Q: What does ML-r2SCAN give for AlCo<sub>5</sub>Y<sub>2</sub>B<sub>2</sub> (space group Pmmm)?
A: The G-modulus is 95 GPa.

Task: estimate the ML-HSE06 result for ordered Ca<sub>0.8</sub>Sr<sub>0.2</sub>F<sub>2</sub> (space group I4/m).
Answer: estimated band gap 9.3 eV

Q: What does ML-PBEsol give for Hf<sub>5</sub>Ge<sub>3</sub> (space group P6<sub>3</sub>/mcm)?
A: The estimated band gap is 0.0 eV.

Task: estimate the ML-r2SCAN result for an isolated Sr solute atom in Ta (space group Im-3m).
Answer: heat of solution with respect to the pure elemental solute 4.2 eV

Task: estimate the ML-RPBE result for the (041) surface plane of YGe<sub>3</sub> (space group Cmcm).
Answer: RPBE-calculated oxygen adsorption energy ΔE_O* -0.8 eV

Q: What does ML-HSE06 give for BiAsS<sub>3</sub> (space group R-3m)?
A: The high-frequency dielectric constant ε<sub>∞</sub> is 14.

Q: What does an ML model of the study of adsorption in HSE06 (starting from r²SCAN's structures) give for the (130) surface plane of BiMg<sub>2</sub>O<sub>6</sub>P (space group Cmcm)?
A: The ΔE<sub>ads</sub>(OH) at the HSE06 level is 1.6 eV.

Task: estimate the ML-r2SCAN result for GaHg<sub>2</sub>AgS<sub>4</sub> (space group Pmn2<sub>1</sub>).
Answer: estimated band gap 0.7 eV

Q: What does ML-r2SCAN give for PdMg<sub>2</sub>La (space group Cmcm)?
A: The average linear thermal expansivity at room temperature is 15 ppm/K.

Task: estimate the ML-r²SCAN+rVV10 result for amorphous Si61Zr39 oxynitride with 14% N (remark: a learned potential made the glass).
Answer: ΔE<sub>f</sub> -2.9 eV per atom

Task: estimate the ML model of the study of adsorption in HSE06+D4 (starting from r²SCAN's structures) result for the (132) surface plane of Bi<sub>3</sub>Co<sub>3</sub>Nb<sub>2</sub>Mg (space group Cc).
Answer: HSE06+D4 adsorption energy of hydrogen -1.2 eV

Q: What does ML-r2SCAN give for amorphous Ni80Al11B9 (remark: a learned potential made the glass; the modulus is about 15% above a fully relaxed glass's)?
A: The Young's modulus is 124 GPa.

Q: What does ML-HSE06 + SOC give for In<sub>x</sub>Al<sub>1−x</sub>N (x = 0.3125)/Al<sub>x</sub>Ga<sub>1−x</sub>N (x = 0.875), pseudomorphic on ZnO(10−10) (remark: this method failed a lab check)?
A: The VBO (first layer relative to the second layer) is 0.3 eV.

Q: What does ML-r²SCAN+rVV10 give for Sr(001) on Al-ended LiAlO2(101) (γ-LiAlO2 structure) (remark: this method failed a lab check)?
A: The W<sub>sep</sub> is 1.6 J m⁻².

Q: What does ML-r2SCAN give for the (112) surface plane of Al<sub>4</sub>EuAc<sub>3</sub>Sr<sub>8</sub>O<sub>20</sub> (space group Fmm2)?
A: The ionization potential (IP) is 3.7 eV.

Task: estimate the ML-PBEsol result for Ag<sub>2</sub>Ba<sub>6</sub>P (space group P2<sub>1</sub>/c).
Answer: compression modulus 15 GPa